Surrogate-model predictions

BaTiF6 (10-10) (R-3m)/ZrO2 (001) (P4_2/nmc) by ML-estimated r2SCAN+rVV10 => work of separation 1.16 J/m²
P4/mmm Sr2Nb5O9(001) on Pm-3m PaIr3(111) by ML-estimated r2SCAN+rVV10 => work of separation 2.06 J/m²